Within ML-r2SCAN+rVV10, InMnYLiP2S8 (C2, no. 5) is found to have a G-modulus of 18.9 GPa.